Throughout this document, values are a machine-learned model's estimates of what the named functional would produce, not calculations or measurements. Some random noise has been added.

With exchange and correlation described by surrogate r2SCAN, the impurity-modified work of separation for Bi(0001) on LaScO3(010) (orthorhombic perovskite structure) with 1.86 ML of Zr between them (remark: not checked against measurements) is about 1.9 J/m².
Going by surrogate r2SCAN, the relaxed work of separation for the interface between CuAu(101) and SiC(10-10) (4H structure) containing 4.0 atoms of N per square nanometre (remark: not checked against measurements) should be 0.9 J/m².
As for the interface between Pd(001) and HfO2(210) (polar orthorhombic hafnia structure) containing S at an areal density of 12.3 nm^-2 (remark: not checked against measurements), the relaxed separation energy per unit area with surrogate r2SCAN comes out at about 0.43 J/m².
For a system consisting of the In(101)/LaGaO3(120) (orthorhombic perovskite structure) boundary decorated with a sheet density of 2.7e14 O atoms per cm² (remark: not checked against measurements), the surrogate r2SCAN relaxed work of adhesion is about 0.7 J/m2.
In this work, the relaxed work of separation (cost per unit area of detaching the film, with the impurity on the more favourable face) for monazite-type LaPO4(010) covered first with a sheet density of 1.2e15 O atoms per cm² and then with Sb(0001) (remark: not checked against measurements) at the surrogate r2SCAN level is 0.1 J/m2.
Method: surrogate r2SCAN+rVV10; property: interfacial work of separation; structure: the AgMg(110)-on-Mg-ended aluminium diboride-type MgB2(0001) interface carrying 5.6e14 atoms/cm² of F (remark: this method has passed no lab check, and failed one on pairs that react); value: about 1.3 J/m2.
Surrogate r2SCAN relaxed work of separation for a film of Ag(111) on SrO-ended SrTiO3(001) (cubic perovskite structure) with a sheet density of 1.4e15 F atoms per cm² at the interface (remark: not checked against measurements): 1.6 J/m².
